bilayer VSiTe3 | ML-r2SCAN+rVV10 (remark: this method failed a lab check) | separation work: 0.290 J m⁻²
Zn2TaSbN4 in Pmn21 | ML-DFT-r2SCAN | clamped-ion permittivity ε_∞ computed with the r2SCAN functional: 7.14
ordered MgTl2Si0.5Ge0.5P4 in P21, no. 4 | ML-DFT-r2SCAN | heat of formation: -0.18 eV per atom
a-Te75Sb18Se7 | an ML model of a learned potential | dens.: 5.93 g cm⁻³
amorphous Si77Y10Al8Ti5 oxynitride with 5% N | ML-DFT-r2SCAN (remark: a learned potential made the glass) | formation energy per atom (ΔE_f): -2.91 eV per atom
Mg2As2Se6 in Cm, no. 8, Cl_Se | ML-DFT-HSE06 (remark: further charges may be stable) | (0/1-) thermodynamic transition level above the valence band edge: 1.09 eV
CsAs3Pd5Rh8 in P4mm, no. 99 | ML-DFT-r2SCAN | bulk elastic modulus: 86 GPa
crystalline Zr3AlC4 gate on amorphous HfSiO4 | ML-DFT-r2SCAN (remark: a learned potential made the glass) | unrelaxed work of separation: 2.29 J m⁻²
BiGaO3 in R3c, no. 161 | ML-DFT-r2SCAN | Tr(κ_L)/3 of the isotopically pure material at 300 K (BTE, r2SCAN functional): 3.8 W/(m·K)
crystalline NbTiN2 gate on amorphous HfSiO4 | ML-DFT-r2SCAN (remark: a learned potential made the glass; this method failed a lab check) | gate electrode EWF: 3.94 eV
SrSnF4 in P4/nmm, no. 129, (211) surface, from the bulk band edges | ML-DFT-r2SCAN | ionization energy: 6.00 eV
RhBa gate on amorphous ZrO2 | ML-DFT-r2SCAN (remark: a learned potential made the glass; this method failed a lab check) | gate electrode EWF: 3.56 eV
KSi4S3 in P4/mmm | ML-DFT-r2SCAN | electrical resistivity at 300 K: 46.0 μΩ cm
Sr2Co5Au3 in P6/mmm, no. 191, (21-32) surface | ML-r2SCAN+rVV10 | E_surf: 1.27 J m⁻²
CsNiO2F in Ama2, no. 40 | ML-r2SCAN+U and HSE06 | static dielectric constant: 6.7
Si (001) contacted by LaZn5, with segregated Te | ML-DFT-r2SCAN | interfacial energy σ: 0.62 J m⁻²